These calculated values have been blurred a little, so none is exact

When C in place of one O atom paired with a Mg atom occupying a Si site in α-quartz SiO2 is calculated with approximate HSE06 (remark: C_O–Mg_Si(-4) may not be converged), the binding energy (positive if they attract) (Fermi level at the conduction band's bottom) is -4.33 eV.
When Sr on the Zr site next to a Ta_Zr substitution in monoclinic ZrO2 in P21/c is calculated with approximate HSE06 (remark: the host may rearrange around Sr_Zr–Ta_Zr(+1); the host may rearrange around Sr_Zr(0)), the pair binding energy (Sr_Zr(0) + Ta_Zr(+1) → Sr_Zr–Ta_Zr(+1)) is -0.28 eV.